Within ML-r2SCAN meta-GGA, Fe7Pt3 intermetallic [C2/m] is found to have a plasma frequency of 5.3 eV.

Rh3Pb2 intermetallic [R-3m] was studied in ML-r²SCAN+rVV10, from the Fermi surface, where its average plasma frequency equals 3.6 eV.

Within ML-r2SCAN meta-GGA, Ta6CoRu5 [C2/m] is found to have a plasma frequency of 2.9 eV.

ScNi4Sb2 [C2/m] was studied in ML-r2SCAN meta-GGA, where its plasma frequency equals 3.2 eV.

DyGe2In [Fm-3m] was studied in ML-r2SCAN meta-GGA, where its plasma frequency equals 6.1 eV.

Ba2Zn3Al intermetallic [Cmm2] was studied in ML-r2SCAN meta-GGA, where its plasma frequency equals 3.0 eV.

Within ML-r2SCAN meta-GGA, La7Cu2SnPt19 [P4mm] is found to have a plasma frequency of 3.0 eV.

Pd7GaP2 [I4/mmm] was studied in ML-r2SCAN meta-GGA, where its plasma frequency equals 4.3 eV.

Within ML-r2SCAN meta-GGA, Ag2RuF8 (silver ruthenium fluoride) [R-3m] is found to have a plasma frequency of 1.1 eV.

LaFe4Si (lanthanum iron silicide) [Cmmm] was studied in ML-r2SCAN meta-GGA, where its plasma frequency equals 3.2 eV.

Within ML-r2SCAN meta-GGA, Fe2Ni3Ir2 intermetallic [C2/m] is found to have a plasma frequency of 3.5 eV.

Pd3Ru2PtHf3 intermetallic [P-6m2] was studied in ML-r2SCAN meta-GGA, where its plasma frequency equals 3.5 eV.

NbPd5Cu2 [I4/mmm] was studied in ML-r2SCAN meta-GGA, where its plasma frequency equals 3.2 eV.

La4Pd3Ni [Pmm2] was studied in ML-r2SCAN meta-GGA, where its plasma frequency equals 4.4 eV.

Within ML-r2SCAN meta-GGA, Ba3Tb2Hf12V8Rh30 [P-6m2] is found to have a plasma frequency of 2.3 eV.

Pd2Te (palladium telluride) [Ama2] was studied in ML-r2SCAN meta-GGA, where its plasma frequency equals 3.8 eV.